Estimated by a model fitted to DFT

film of Cu(111) on Ru$_{2}$B$_{3}$(10-11) | ML-estimated r2SCAN+rVV10 | work of separation: 3.69 J m⁻²
film of LiPd(10-11) on Co$_{2}$MnSi(110) | ML-estimated r2SCAN+rVV10 | work of separation: 2.91 J m⁻²
film of NiSb(10-10) on SnS(100) | ML-estimated r2SCAN+rVV10 (remark: this method failed a lab check: work of separation) | work of separation: 0.41 J m⁻²
film of InGaO$_{3}$(11-20) on BaZnO$_{2}$(01-12) | ML-estimated r2SCAN+rVV10 | work of separation: 1.82 J m⁻²
film of Mg$_{2}$Si(110) on rhombohedral BaTiO$_{3}$(11-20) | ML-estimated r2SCAN+rVV10 | work of separation: 1.38 J m⁻²
film of Ir$_{2}$P(111) on Pd(100) | ML-estimated r2SCAN+rVV10 | work of separation: 3.62 J m⁻²
film of ZrGeTe$_{4}$(010) on Mg$_{3}$Sb$_{2}$(0001) | ML-estimated r2SCAN+rVV10 | work of separation: 0.39 J m⁻²
film of YB$_{2}$(11-20) on BP(110) | ML-estimated r2SCAN+rVV10 (remark: this method failed a lab check: work of separation) | work of separation: 2.28 J m⁻²